Estimated by a model fitted to DFT

## cubic MgRh2O4(110) with a cubic SrF2(110) overlayer
estimated r2SCAN+rVV10 results
work of separation: 1.22 J/m²

## monoclinic PaOBr3(10-1) with a L21 Co2FeAl(100) overlayer
estimated r2SCAN+rVV10 results
remark: this method failed a lab check: work of separation
work of separation: 0.9 J/m²

## hexagonal TiB2(10-11) with a bcc Na(110) overlayer
estimated r2SCAN+rVV10 results
work of separation: 1.32 J/m²

## Fm-3m Au(111) on Pm-3m Ni3Ge(111)
estimated r2SCAN+rVV10 results
work of separation: 2.78 J/m²

## fluorite CaF2(111) with a cubic FeNi3(111) overlayer
estimated r2SCAN+rVV10 results
remark: this method failed a lab check: work of separation
work of separation: 0.6 J/m²

## tetragonal Bi2O2Se(112) with a hexagonal CdS(10-10) overlayer
estimated r2SCAN+rVV10 results
work of separation: 0.6 J/m²

## rhombohedral NiS(11-20) with a cubic MgPd(110) overlayer
estimated r2SCAN+rVV10 results
work of separation: 1.84 J/m²

## P213 RhSi(100) on P63/m Nb3S4(10-10)
estimated r2SCAN+rVV10 results
work of separation: 1.78 J/m²

## pyrochlore Bi2Ir2O7(100) with a L12 VIr3(100) overlayer
estimated r2SCAN+rVV10 results
work of separation: 3.39 J/m²

## C15 ZrW2(111) with a cubic LaZn(111) overlayer
estimated r2SCAN+rVV10 results
work of separation: 4 J/m²

## cubic Ta3Al2C(100) with a CsCl-type LiTl(110) overlayer
estimated r2SCAN+rVV10 results
work of separation: 2.14 J/m²

## Pm-3m ScAl3(100) on Fm-3m CrN(100)
estimated r2SCAN+rVV10 results
remark: this method failed a lab check: work of separation
work of separation: 2.48 J/m²

## β-Lu2Si2O7(110) with a rock-salt ThSe(100) overlayer
estimated r2SCAN+rVV10 results
remark: this method failed a lab check: work of separation
work of separation: 0.81 J/m²

## orthorhombic HfSi2(010) with a hexagonal LaCu2(0001) overlayer
estimated r2SCAN+rVV10 results
work of separation: 3.26 J/m²

## Pn-3m SiC2N4(110) on Fm-3m CaF2(110)
estimated r2SCAN+rVV10 results
work of separation: 0.4 J/m²

## Fd-3m LiGa(100) on C2/m TiO(20-1)
estimated r2SCAN+rVV10 results
work of separation: 1.56 J/m²

## K(110) in contact with TiO2-terminated SrTiO3(001)
estimated r2SCAN+rVV10 results
remark: this method failed a lab check: a work of adhesion's change between two substrates
work of separation: 1.15 J/m²

## cubic ZnAl2O4(111) with a cubic YPt3(111) overlayer
estimated r2SCAN+rVV10 results
remark: this method failed a lab check: work of separation
work of separation: 3.13 J/m²

## tetragonal Ba2PbO4(001) with a sulvanite-type Cu3TaTe4(100) overlayer
estimated r2SCAN+rVV10 results
work of separation: 0.77 J/m²

## P213 RhSi(100) on I4/mmm WSi2(001)
estimated r2SCAN+rVV10 results
work of separation: 3.42 J/m²

## post-perovskite CaPtO3(010) with a cubic CoSi2(111) overlayer
estimated r2SCAN+rVV10 results
remark: this method failed a lab check: work of separation
work of separation: 1.88 J/m²

## rhombohedral NaLuS2(10-14) with a rock-salt InTe(100) overlayer
estimated r2SCAN+rVV10 results
remark: this method failed a lab check: work of separation
work of separation: 0.4 J/m²

## R-3m Ba2PCl(10-14) on I-42d CuBS2(110)
estimated r2SCAN+rVV10 results
work of separation: 0.86 J/m²

## bcc W(110) with a C15 YNi2(100) overlayer
estimated r2SCAN+rVV10 results
work of separation: 4.16 J/m²

## hexagonal V2AlC(0001) with a fcc Cu(111) overlayer
estimated r2SCAN+rVV10 results
work of separation: 4.32 J/m²

## Pm-3m ScAl3(110) on Pm-3m Pd3Sn(100)
estimated r2SCAN+rVV10 results
work of separation: 3.85 J/m²

## orthorhombic ZrSi(001) with a hexagonal CrSb(0001) overlayer
estimated r2SCAN+rVV10 results
work of separation: 2.49 J/m²

## cubic Ar(100) with a FeB-type ZrGe(110) overlayer
estimated r2SCAN+rVV10 results
remark: this method failed a lab check: work of separation
work of separation: 0.14 J/m²

## cubic V3Ge(110) with a C15 HfMo2(110) overlayer
estimated r2SCAN+rVV10 results
work of separation: 5.44 J/m²

## cubic ZnS(100) with a rhombohedral LaCuO3(01-12) overlayer
estimated r2SCAN+rVV10 results
remark: this method failed a lab check: work of separation
work of separation: 1.41 J/m²

## fcc Pt(100) with a cubic NiAl(110) overlayer
estimated r2SCAN+rVV10 results
work of separation: 4.69 J/m²

## bcc Nb(110) with a trigonal Ni2In3(10-10) overlayer
estimated r2SCAN+rVV10 results
work of separation: 3.33 J/m²